# Properties predicted by machine learning for known or invented materials (not first-principles results)

formula	space group	method	G-modulus [GPa]
Cr7Ir23Pt10	P-6m2	ML-DFT-PBEsol	160